Estimated by a model fitted to DFT

1. Ta<sub>2</sub>GaC(0001)/YTaO<sub>4</sub>(010) stack: ML-estimated r2SCAN+rVV10 (remark: this method failed a lab check: work of separation) work of separation 1.57 J/m²
2. NbRh<sub>3</sub>(110)/Nb<sub>4</sub>AlC<sub>3</sub>(0001) stack: ML-estimated r2SCAN+rVV10 work of separation 5.24 J/m²
3. Ag(100)/TaB<sub>2</sub>(10-11) stack: ML-estimated r2SCAN+rVV10 work of separation 2.17 J/m²
4. TbZn(110)/Ta<sub>2</sub>Te<sub>3</sub>(20-1) stack: ML-estimated r2SCAN+rVV10 work of separation 1.41 J/m²
5. Pnma NiGe(001) on Fm-3m Co2FeAl(111): ML-estimated r2SCAN+rVV10 work of separation 3.78 J/m²
6. Mo<sub>3</sub>Si(110)/BAs(110) stack: ML-estimated r2SCAN+rVV10 (remark: this method failed a lab check: work of separation) work of separation 3.32 J/m²
7. HfB<sub>2</sub>(10-11)/SmRh(110) stack: ML-estimated r2SCAN+rVV10 work of separation 3.14 J/m²
8. Ni(110)/NaErS<sub>2</sub>(0001) stack: ML-estimated r2SCAN+rVV10 (remark: this method failed a lab check: work of separation) work of separation 1.07 J/m²
9. PdCoO<sub>2</sub>(01-12)/V<sub>2</sub>C(010) stack: ML-estimated r2SCAN+rVV10 work of separation 3.52 J/m²
10. Fm-3m Pt(111) on Pnma Cr3C(001): ML-estimated r2SCAN+rVV10 work of separation 5.82 J/m²
11. Al(111)/TaTe<sub>4</sub>(110) stack: ML-estimated r2SCAN+rVV10 work of separation 0.73 J/m²
12. MoO<sub>3</sub>(100)/K<sub>2</sub>PtS<sub>2</sub>(011) stack: ML-estimated r2SCAN+rVV10 work of separation 0.59 J/m²
13. NiSi<sub>2</sub>(110)/InTe(111) stack: ML-estimated r2SCAN+rVV10 work of separation 1.19 J/m²
14. hexagonal La(0001)/Sc<sub>3</sub>InN(110) stack: ML-estimated r2SCAN+rVV10 work of separation 1.91 J/m²
15. MoSe<sub>2</sub>(0001)/LuPO<sub>4</sub>(100) stack: ML-estimated r2SCAN+rVV10 work of separation 0.39 J/m²
16. Nb<sub>3</sub>Sn(100)/Hf<sub>5</sub>Te<sub>4</sub>(110) stack: ML-estimated r2SCAN+rVV10 work of separation 1.83 J/m²
17. Nb(110) bonded to V-terminated V<sub>3</sub>Si(001): ML-estimated r2SCAN+rVV10 (remark: this method has passed no lab check, and failed one on pairs that react) work of separation 4.23 J/m²
18. Bi(01-12)/BaMgF<sub>4</sub>(010) stack: ML-estimated r2SCAN+rVV10 (remark: this method failed a lab check: work of separation) work of separation 0.22 J/m²
19. Ru<sub>2</sub>Si(100)/MgIn<sub>2</sub>S<sub>4</sub>(100) stack: ML-estimated r2SCAN+rVV10 (remark: this method failed a lab check: work of separation) work of separation 2.2 J/m²
20. Pnma NiSi(011) on P63/mmc Zr(0001): ML-estimated r2SCAN+rVV10 work of separation 4.2 J/m²
21. Pa-3 CuS2(110) on C2/m Gd3BiO3(100): ML-estimated r2SCAN+rVV10 (remark: this method failed a lab check: work of separation) work of separation 1.87 J/m²
22. PtCoO<sub>2</sub>(0001)/KPrS<sub>2</sub>(0001) stack: ML-estimated r2SCAN+rVV10 (remark: this method failed a lab check: work of separation) work of separation 1.22 J/m²
23. Ir(111) on La2SiO5(−101) (X1 oxyorthosilicate structure): ML-estimated r2SCAN+rVV10 (remark: this method failed a lab check: a work of adhesion's change between two substrates) work of separation 1.27 J/m²
24. P-3m1 Ti2O(0001) on P63/mmc Nb4AlC3(0001): ML-estimated r2SCAN+rVV10 work of separation 4.62 J/m²